Estimated by a model fitted to DFT

Formula & Method & Remark & Work of separation [J/m²] \\
\hline
SrBi₂O₄(100)/ZnCr₂O₄(110) junction & ML-estimated r2SCAN+rVV10 & - & 0.96 \\
I41/a BaMoO4(112) on Cmc21 Bi2GeO5(100) & ML-estimated r2SCAN+rVV10 & - & 1 \\
Hf₂Si(001)/K₂MgH₄(001) junction & ML-estimated r2SCAN+rVV10 & this method failed a lab check: work of separation & 0.61 \\
Hf₂Ge(101)/In(101) junction & ML-estimated r2SCAN+rVV10 & - & 2.08 \\
TmIn₃(100)/Ti₂O(011̄1) junction & ML-estimated r2SCAN+rVV10 & - & 2.32 \\
Bi₂Al₄O₉(010)/YScO₃(001) junction & ML-estimated r2SCAN+rVV10 & - & 0.75 \\
Ag(100)/MoSe₂(0001) junction & ML-estimated r2SCAN+rVV10 & this method failed a lab check: work of separation & 0.87 \\
Nb₃B₂(110)/NiSi₂(111) junction & ML-estimated r2SCAN+rVV10 & - & 3.69 \\
Co₂B(110)/AlF₃(011̄2) junction & ML-estimated r2SCAN+rVV10 & this method failed a lab check: work of separation & 0.77 \\
CsN₃(110)/Li₂Te(111) junction & ML-estimated r2SCAN+rVV10 & - & 0.28 \\
Mo₃Si(100)/PtAl(111) junction & ML-estimated r2SCAN+rVV10 & - & 4.16 \\
Ti₂InN(101̄0)/rhombohedral CuAlO₂(011̄2) junction & ML-estimated r2SCAN+rVV10 & this method failed a lab check: work of separation & 0.76 \\
Pbcm PbO(100) on R-3 ZnPdF6(0001) & ML-estimated r2SCAN+rVV10 & - & 0.88 \\
Ni(111) deposited on orthorhombic perovskite-structured LaGaO₃(010) & ML-estimated r2SCAN+rVV10 & this method failed a lab check: a work of adhesion's change between two substrates & 2.22 \\
Ti₃Al(0001)/CuAlSe₂(103) junction & ML-estimated r2SCAN+rVV10 & this method failed a lab check: work of separation & 2.29 \\
Ce(111) on LaScO3(100) (orthorhombic perovskite structure) & ML-estimated r2SCAN+rVV10 & this method failed a lab check: a work of adhesion's change between two substrates & 1.72 \\
FeCo(110)/ThNi₂(101̄0) junction & ML-estimated r2SCAN+rVV10 & - & 3.81 \\
RuO₂(110)/TiTe₂(0001) junction & ML-estimated r2SCAN+rVV10 & - & 0.45 \\
TiAlN₂(001) [rock salt (100)]/MnPd(101) junction & ML-estimated r2SCAN+rVV10 & - & 2.11 \\
Y(0001) deposited on delafossite-structured PtCoO₂(112̄0) & ML-estimated r2SCAN+rVV10 & this method has passed no lab check, and failed one on pairs that react & 4.74 \\
bcc W(111)/PbCl₂(001) junction & ML-estimated r2SCAN+rVV10 & this method failed a lab check: work of separation & 1.49 \\
VTc(110)/Tm₂O₃(110) junction & ML-estimated r2SCAN+rVV10 & this method failed a lab check: work of separation & 2.31 \\
Pnma Cr3C2(100) on Fddd Sc2Te3(001) & ML-estimated r2SCAN+rVV10 & this method failed a lab check: work of separation & 1.72 \\
MoSe₂(0001)/KBr(100) junction & ML-estimated r2SCAN+rVV10 & - & 0.25 \\